Estimated by a model fitted to DFT

| crystal | symmetry | system | functional | result |
|---|---|---|---|---|
| alpha-quartz SiO2 | P3221 | N on O's site next to a vacancy of Si | ML-HSE06 hybrid DFT | pairing energy (isolated defects minus complex) for N_O^{0} + v_Si^{0} → (N_O-v_Si)^{0} 3.3 eV |
| monoclinic HfO2 | P21/c | Sc on Hf's site next to interstitial vanadium (V, which isn't a vacancy) | ML-HSE06 hybrid DFT | pairing energy (isolated defects minus complex) for Fermi level in the middle of the gap 0.85 eV |
| Si | - | (Pd_Si–Mn_i) defect complex | ML-estimated HSE06 hybrid DFT | pairing energy (isolated defects minus complex) for Pd_Si^{0} + Mn_i^{2+} → (Pd_Si-Mn_i)^{2+} 0.93 eV |
| GaInO4Zn | P2/m, no. 10 | interstitial iron atom paired with potassium at the zinc position, an ordered alloy | surrogate HSE06 hybrid DFT | pairing energy (isolated defects minus complex) for neutral defects 2.75 eV |
| α-Al2O3 | R-3c | Ca on Al's site next to Hf on Al's site | ML-estimated HSE06 hybrid DFT | pairing energy (isolated defects minus complex) for neutral defects 6.5 eV |
| c-In2O3 | - | (Mg_In–Mn_i) defect complex | ML-HSE06 hybrid DFT | pairing energy (isolated defects minus complex) for Mg_In^{-} + Mn_i^{2+} → (Mg_In-Mn_i)^{+} 1.42 eV |
| GaN | - | (Te_N–Cu_i) defect complex | ML-predicted HSE06 hybrid DFT | pairing energy (isolated defects minus complex) for Te_N^{+} + Cu_i^{+} → (Te_N-Cu_i)^{2+} -0.13 eV |
| rutile GeO2 | P42/mnm, #136 | (Hf_Ge–Na_i) defect complex | ML-HSE06 hybrid DFT | pairing energy (isolated defects minus complex) for neutral defects 0.11 eV |
| beta-Ga2O3 | C2/m, #12 | (C_O–Mn_i) defect complex | ML-HSE06 hybrid DFT | pairing energy (isolated defects minus complex) for Fermi level in the middle of the gap -0.05 eV |
| 4H-SiC | P63mc | Sc on Si's site next to interstitial H | estimated HSE06 hybrid DFT | pairing energy (isolated defects minus complex) for Sc_Si^{-} + H_i^{+} → (Sc_Si-H_i)^{0} 1.69 eV |
| diamond (C) | - | (Pd_C–v_C) defect complex | surrogate HSE06 hybrid DFT | pairing energy (isolated defects minus complex) for Pd_C^{0} + v_C^{-} → (Pd_C-v_C)^{-} 9.07 eV |
| tetragonal rutile SnO2 | - | interstitial nitrogen atom next to an interstitial vanadium atom | ML-HSE06 hybrid DFT | pairing energy (isolated defects minus complex) for Fermi level in the middle of the gap 1.13 eV |
| wurtzite AlN | P63mc | Mo on Al's site next to interstitial Cl | ML-HSE06 hybrid DFT | pairing energy (isolated defects minus complex) for Mo_Al^{3+} + Cl_i^{+} → (Mo_Al-Cl_i)^{4+} -1.6 eV |
| h-BN | P63/mmc | interstitial Li next to interstitial Mn | surrogate HSE06 hybrid DFT | pairing energy (isolated defects minus complex) for Li_i^{0} + Mn_i^{0} → (Li_i-Mn_i)^{0} 1.98 eV |
| hexagonal La2O3 | P-3m1, #164 | (Cr_i–O_i) defect complex | estimated HSE06 hybrid DFT | pairing energy (isolated defects minus complex) for Cr_i^{+} + O_i^{2-} → (Cr_i-O_i)^{-} 0.73 eV |
| zinc-blende GaAs | F-43m | La on Ga's site next to W on Ga's site | estimated HSE06 hybrid DFT | pairing energy (isolated defects minus complex) for La_Ga^{0} + W_Ga^{3+} → (La_Ga-W_Ga)^{3+} 0.05 eV |
| HfZrO4 | Pc | C on Zr's site next to P on Zr's site, an ordered alloy | ML-estimated HSE06 hybrid DFT | pairing energy (isolated defects minus complex) for C_Zr^{4-} + P_Zr^{3-} → (C_Zr-P_Zr)^{7-} -0.07 eV |
| InP | - | (Hf_In–S_P) defect complex | ML-estimated HSE06 hybrid DFT | pairing energy (isolated defects minus complex) for neutral defects -0.35 eV |